Output of a DFT surrogate for materials that may not exist (not first-principles results)

ML-r2SCAN+U run on Sr₂UZrO₆ in P2₁/c finished: electron effective mass m* = 2.09 mₑ
ML-r2SCAN+rVV10 run on NaGa(BO3)F in P-6 finished: electron effective mass m* = 0.51 mₑ
ML-r2SCAN run on ordered K₀.₅Rb₀.₅ReO₄ in C2/m finished: electron effective mass m* = 5.4 mₑ
ML-r2SCAN+U run on Ba₁₅PbCu₈W₈O₄₈ in Pm finished: electron effective mass m* = 4.7 mₑ
ML-r2SCAN run on Sr₂AcTaO₆ in P2₁/c finished: electron effective mass m* = 0.89 mₑ
ML-r2SCAN run on Th₃SbN₃ in R3̄ finished: electron effective mass m* = 0.57 mₑ
ML-r2SCAN+rVV10 run on C6H6BrNO in P21/c finished: electron effective mass m* = 4.6 mₑ
ML-r2SCAN run on ordered ScSnBiTe₂.₅S₁.₅ in P3̄m1 finished: electron effective mass m* = 0.44 mₑ
ML-r2SCAN+U run on Ni₂ZrO₄ in Fd3̄m finished: electron effective mass m* = 2.00 mₑ
ML-r2SCAN, without spin-orbit coupling, over all directions run on Cu₂BaO₄ in I4₁/a finished: electron effective mass m* = 4.4 mₑ
ML-r2SCAN run on KPtIrO₆ in P312 finished: electron effective mass m* = 5.5 mₑ
ML-r2SCAN+U run on Ce₄CrIn₂PO₁₂ in Pmm2 finished: electron effective mass m* = 25.0 mₑ
ML-r2SCAN run on SrSm₂O₄ in Fd3̄m finished: electron effective mass m* = 0.49 mₑ
ML-r2SCAN run on Ga₂GeO₅ in P6̄ finished: electron effective mass m* = 0.32 mₑ
ML-r2SCAN+U+rVV10 run on K₂Cu₂MnCl₆ in C2/m finished: electron effective mass m* = 0.48 mₑ
ML-r2SCAN run on CaMgRh₂O₅ in P2/m finished: electron effective mass m* = 1.09 mₑ